A fitted model's guesses:

Task: estimate the ML-HSE06 result for amorphous Al68Se18Sc14 oxide (remark: a learned potential made the glass).
Answer: estimated gap with tail states 4.92 eV

Task: estimate the ML-r²SCAN result for BaCr6Fe2Ag4Sb2 (P-6).
Answer: estimated band gap 0.00 eV

Task: estimate the ML-r²SCAN result for the neutral O vacancy in Mg₂Ti₃O₇ (No. 2) (O-rich).
Answer: formation energy 6.24 eV

Q: What does ML-r2SCAN+rVV10 give for Cu₃PdSbSe₅ (No. 4)?
A: The formation energy is -0.22 eV/atom.

Task: estimate the ML-r2SCAN with HSE06 band edges result for Pm replacing Ag in AgCuCdSiSe₄ (No. 82) (remark: further charges may be stable; 4f levels left out).
Answer: transition level above valence band (+1/0) 1.28 eV

Q: What does ML-r2SCAN+rVV10 give for bilayer SnBi2Te4 (remark: this method failed a lab check)?
A: The work of separation is 0.310 J/m².

Task: estimate the ML-r2SCAN+rVV10 result for amorphous Hf₀.₄₆In₀.₄₂W₀.₁₂O₁.₉₁ (remark: a learned potential made the glass).
Answer: formation energy -2.78 eV/atom

Q: What does ML-r2SCAN with HSE06 band edges give for Si replacing N in NiGaON (No. 29) (remark: further charges may be stable)?
A: The transition level above valence band (0/-1) is 1.54 eV.

Q: What does ML-r2SCAN+rVV10 with HSE06 band edges give for an interstitial H atom in ZrS₂ (No. 164) (remark: further charges may be stable)?
A: The transition level above valence band (+1/0) is 1.67 eV.

Task: estimate the ML-r²SCAN result for Bi₂SnO₅ (No. 14).
Answer: mean electron effective mass 0.87 m_e

Task: estimate the ML-r2SCAN+D3 result for amorphous As27Ga10Te50Se13 (remark: a learned potential made the glass).
Answer: estimated gap without tail states 1.08 eV

Q: What does ML-r2SCAN+rVV10 give for monolayer ZrNCl on Ni(111)?
A: The unrelaxed work of separation is 0.39 J/m².

Q: What does ML-r²SCAN give for Zn at infinite dilution in Al (No. 225)?
A: The heat of solution from its element is 0.18 eV.

Q: What does an ML model of a dielectric-dependent hybrid with spin–orbit coupling give for the β-(In₀.₁₂₅Ga₀.₈₇₅)₂O₃/β-Al₀.₇₅In₀.₅Ga₀.₇₅O₃ interface, pseudomorphic on β-Al₀.₇₅In₀.₂₅GaO₃(010) (remark: this method failed a lab check)?
A: The hole barrier from the first layer into the second is -0.08 eV.

Task: estimate the ML-PBEsol result for DyNi₆Ge₂B₂Pd₂ (No. 166).
Answer: phonon-limited resistivity at 300 K 33.9 μΩ cm

Q: What does ML-r²SCAN give for the (001) surface of Pt4CuSb3 (Cmcm)?
A: The work function is 4.69 eV.

Task: estimate the ML-HSE06 with spin–orbit coupling result for the InGaAs (In fraction 0.125)/InAlAs (In fraction 0.3125) interface, pseudomorphic on GaAs(001) (remark: this method failed a lab check).
Answer: hole barrier from the first layer into the second 0.30 eV

Q: What does ML-HSE06 give for Tl4Bi2Te (I-42d)?
A: The estimated band gap is 0.00 eV.

Task: estimate the ML-r²SCAN result for the neutral Co vacancy in Co₅Ta₃ (No. 15) (Co-rich).
Answer: formation energy 1.76 eV

Q: What does ML-r2SCAN+rVV10 with HSE06 band edges give for Al₃Sc(111)/Zr-terminated CaZrO₃(010)?
A: The electron barrier is 1.63 eV.

Task: estimate the ML-r2SCAN+rVV10 with HSE06 band edges result for Pd(001)/β-silicon nitride-type Si₃N₄(101̄0).
Answer: electron barrier 4.00 eV

Q: What does ML-HSE06 with spin–orbit coupling give for In0.625Ga0.375As/Al0.6875Ga0.3125As0.5Sb0.5 on InP(110) (remark: this method failed a lab check)?
A: The hole barrier from the first layer into the second is -0.05 eV.

Task: estimate the ML-r²SCAN result for Ca solute in Co at 700 K.
Answer: free energy of segregation to grain boundaries -1.48 eV

Q: What does ML-HSE06 give for In replacing Sn in NiSn₂O₅ (No. 63) (remark: further charges may be stable)?
A: The transition level above valence band (+1/0) is 0.20 eV.